Rough figures, taken from calculations and perturbed at random.

Within approximate HSE06, the association energy (neutral pair from neutral constituents, positive if bound) for Cl on C's site next to interstitial N in 4H-SiC (P63mc) (remark: N_i can rearrange into a lower defect) comes to 3.2 eV.
Property: valence-band offset (first layer minus the second layer); system: an indium phosphide/In₀.₇₅Ga₀.₂₅As₀.₉₃₇₅P₀.₀₆₂₅ heterostructure (substrate: InP(001)); approximate HSE06+SOC value: about -0.4 eV.
Going by approximate HSE06, the energy of segregation from the silicon interior to the interface for the Si₀.₅Ge₀.₅/Si(001) heterostructure with an interfacial Ge or Si atom replaced by Se (2D concentration of 1.69×10¹⁴ atoms per cm²) (remark: the alloy is an ordered stand-in) should be about -0.08 eV.
For GaAs/Al0.8125Ga0.1875As on In0.5Ga0.5P(001), the approximate HSE06+SOC conduction-band offset (second layer minus the first layer) is about 0.2 eV.
Here the substitutional impurity energy on the gallium site in the second atomic plane of GaAs, referenced to the principal interface site for Be in place of Ga or In at the interface of In0.5Ga0.5P on GaAs(001) (1.56×10¹⁴ per cm²) is given by approximate HSE06 as about 0.00 eV.
The ΔEm for 3D migration for C migration by the interstitial mechanism in InP (F-43m, zinc-blende, charge +2), according to approximate HSE06, is about 1.22 eV.
For tantalum containing dissolved indium at 450 kelvin, approximate r2SCAN gives the most negative segregation energy as -0.06 eV.
We report the approximate r2SCAN E_seg (relative to bulk GaAs) for the GaAs/Ge(110) heterojunction with Cu incorporated interstitially at the interface (2D concentration of 1.46×10¹⁴ atoms per cm²) (remark: another sort of site lies lower) as -0.2 eV.
Going by approximate r²SCAN+rVV10 with HSE06 band edges, the conduction-band offset (film minus the substrate) for R-3m KTbS2(10-14) on Fd-3m ZnGa2O4(100) (remark: 4f levels left out) should be about 0.4 eV.
For the lanthanum gallate (120)/nickel(111) interface (remark: the interface didn't stay intact), we find the approximate r²SCAN+rVV10 with HSE06 band edges n-SBH to be about 2.50 eV.
Estimated E_seg (relative to bulk Si₀.₇₅Ge₀.₂₅) for Sn in place of Ge or Si at the interface of Si0.75Ge0.25 on Si(110) (1.19×10¹⁴ per cm²) (remark: the alloy is an ordered stand-in) (approximate HSE06): -0.05 eV.
If you need the association energy (Fermi energy at the conduction band edge, positive if bound) for interstitial fluorine complexed with interstitial fluorine in monoclinic ZrO₂ (remark: F_i can rearrange into a lower defect), approximate HSE06 gives -0.2 eV.
Modelling an arsenic-on-gallium antisite complexed with a boron dopant on a gallium site in gallium arsenide (GaAs) with approximate HSE06, one finds that the association energy (neutral pair from neutral constituents, positive if bound) is -0.64 eV.
Within the approximate HSE06 approximation, the metastable (−2/−1) CTL below the CBM for Mg on Zr's site next to Sc on Zr's site in monoclinic ZrO2 (P21/c) takes the value 3.62 eV.
The short answer is that the approximate HSE06 energy of segregation from the silicon interior to the interface for the Si₀.₅Ge₀.₅/Si(110) heterostructure with an interfacial Ge or Si atom replaced by Te (2D concentration of 1.19×10¹⁴ atoms per cm²) (remark: the alloy is an ordered stand-in) is -0.05 eV.
